Output of a DFT surrogate for possibly hypothetical materials

With an ML model of a learned potential, we obtain for melt-quenched amorphous La₂O₃–SiO₂–Sc₂O₃ (33.3 mol% La₂O₃, 55.1 mol% SiO₂, 11.6 mol% Sc₂O₃) a density of 4.66 g/cm³. With ML-r²SCAN and r²SCAN+rVV10, we obtain for TlIn₅S₈ (C2/m, no. 12) a static dielectric constant of 31.5. With ML-r²SCAN+U, we obtain for SrCo₃O(PO₄)₃ (P2₁/m, no. 11) a formation energy of -2.17 eV/atom. With ML-HSE06 on a learned potential's paths, we obtain for vacancy-mediated Zn self-diffusion in Zn₂GeSiN₄ (I4̄, no. 82) (ion charge: 2, path: the easiest) a migration barrier of 1.25 eV. With ML-r²SCAN+D4, we obtain for a (114) slab of Na₅Co₂S₄Br (I4mm, no. 107) an ionization energy of 4.12 eV. With ML-r²SCAN+rVV10, we obtain for the TiS₂/ML MoSi₂N₄ contact a unrelaxed work of separation of 0.29 J/m². With ML-DFT-r2SCAN, we obtain for InGaAs₂(001) with a Ni₄B₃ overlayer an interface energy of 1.30 J/m². Calculations on the junction between Al₀.₁₈₇₅Ga₀.₈₁₂₅N and In₀.₁₂₅Al₀.₃₇₅Ga₀.₅N, pseudomorphic on GaN(0001) with ML-HSE06 + SOC (remark: this method failed a lab check) yield an electron barrier from the first layer into the second of -0.17 eV. Calculations on Zr8NbSi7O32 (I-4) with ML-r²SCAN+U and HSE06 yield a static dielectric constant of 16.1. Calculations on Pb on Tl's site in AgTlS2 (Pna21) with an ML model of the study of a defect (r²SCAN, against HSE06's band edges, with one trapped carrier's self-interaction removed) (remark: further charges may be stable) yield a defect's formation energy in mid-gap, under the growth that favours it of 0.29 eV. Calculations on Au alloyed with In (T = 650 K) with ML-DFT-r2SCAN yield a free energy of segregation to grain boundaries of -0.25 eV. With ML-DFT-r2SCAN, we obtain for amorphous B72Y28 oxide (remark: a learned potential made the glass) a static dielectric constant of 8.1. With ML-r²SCAN+rVV10, we obtain for GeBrF3 (P21/c) a mean electron effective mass of 0.66 m_e. With ML-DFT-r2SCAN, we obtain for AlV16Fe3Au4C8 (Cmm2) a formation energy of -0.39 eV/atom. With ML-DFT-r2SCAN, we obtain for MgAs2O6 (P42/mnm) a static dielectric constant of 11.3. With ML-r²SCAN+rVV10 with HSE06 band edges, we obtain for Fm-3m CoSi2(111) on P63/mmc MoSe2(0001), fit 2 (remark: this method failed a lab check) an electron barrier of 0.93 eV.